Surrogate-model predictions

| crystal | theory | remark | W_sep [J/m²] |
|---|---|---|---|
| MgTiO3(01-12) with a RbSmS2(10-14) overlayer | estimated r²SCAN+rVV10 | - | 0.69 |
| I-42m V3S(110) on I4/mcm Zr2Si(001) | estimated r²SCAN+rVV10 | - | 3.4 |
| I4/mmm NbGa3(112) on Im-3m Mo(110) | estimated r²SCAN+rVV10 | - | 4.44 |
| Cu3Au(100) with a HfW2(100) overlayer | estimated r²SCAN+rVV10 | - | 4.45 |
| NbPd3(101) with an AuZn(110) overlayer | estimated r²SCAN+rVV10 | - | 3.5 |
| PdCu3(100) with a Ti2GaC(0001) overlayer | estimated r²SCAN+rVV10 | - | 4.66 |
| IrO2(110) with a Ta3Al2C(100) overlayer | estimated r²SCAN+rVV10 | - | 4.48 |
| RbBr(100) with a CdZnTe2(100) [zincblende (110)] overlayer | estimated r²SCAN+rVV10 | - | 0.2 |
| YPt3(110) with an In(101) overlayer | estimated r²SCAN+rVV10 | - | 3.42 |
| Co2B(101) with a hexagonal Co(10-10) overlayer | estimated r²SCAN+rVV10 | - | 4.17 |
| tetragonal BaTiO3(100) with an Ir(100) overlayer | estimated r²SCAN+rVV10 | this method failed a lab check: work of separation | 1.8 |
| Fd-3m NdMg2(100) on I4/mmm TiAl3(001) | estimated r²SCAN+rVV10 | - | 2.44 |
| Sr(111) on B-terminated MgB2(10−14) | estimated r²SCAN+rVV10 | this method has passed no lab check, and failed one on pairs that react | 1.75 |
| K(110) on ScN(001) | estimated r²SCAN+rVV10 | this method failed its lab check | 0.44 |
| TiAl3(001) with a Nb6C5(11-1) overlayer | estimated r²SCAN+rVV10 | - | 3.53 |
| NaInSe2(10-14) with a TaIr3(100) overlayer | estimated r²SCAN+rVV10 | this method failed a lab check: work of separation | 1.96 |